These calculated values have been blurred a little, so none is exact

With approximate HSE06, we obtain for one W atom in place of a host Hf atom next to a single C atom replacing O in m-HfO2 (remark: the host may rearrange around C_O–W_Hf(+4); C_O–W_Hf can rearrange into a lower defect) a E(+4/+2) − E_VBM of 2.04 eV. Calculations on a Ge atom occupying a Si site next to substitutional O on the C sublattice in 4H-SiC with approximate HSE06 yield a +2/+1 level, VBM-referenced of 1.68 eV.